Machine-learning estimates, not calculations

Task: estimate the surrogate r2SCAN+rVV10 result for tetragonal CoSn2 (101) on top of monoclinic CuAl (10-1).
Answer: work of separation 1.93 J m⁻²